Machine-learning estimates, not calculations

According to surrogate r2SCAN+rVV10, P63/mmc Zr(0001) on Fm-3m Ag(111) has an ideal work of separation (W_sep) of 2.82 J/m^2.
At the surrogate r2SCAN+rVV10 level, TaNi2 (110) on a bcc W (110) substrate shows an ideal work of separation (W_sep) of 5.36 J/m^2.
According to surrogate r2SCAN+rVV10, ZrRu (100) on a RbF (100) substrate (remark: this method failed a lab check: work of separation) has an ideal work of separation (W_sep) of 0.61 J/m^2.
According to surrogate r2SCAN+rVV10, MoSi2 (101) on a cubic TaN (100) substrate has an ideal work of separation (W_sep) of 2.8 J/m^2.